These calculated values have been blurred a little, so none is exact

α-quartz SiO2 (space group P3221), first-neighbour pair formed by As substituting for Si and Ge substituting for Si; approximate HSE06; binding energy with pair and constituents neutral: 0.66 eV
wurtzite AlN (space group P63mc), single S atom replacing N immediately neighbouring N at an interstitial site; approximate HSE06 (remark: S_N–N_i(+4) has rearranged away from the named sites; S_N–N_i(+4) may not be converged; the host may rearrange around S_N–N_i(+2)); thermodynamic +4/+2 level above the valence band: 0.65 eV
monoclinic HfO2 (space group P21/c), Cu_i interstitial; approximate HSE06; (+1/-1) level measured from the valence band maximum: 5.45 eV
wurtzite GaN, C on N's site next to Cd on Ga's site; approximate HSE06; (+2/-1) level measured from the valence band maximum: 0.76 eV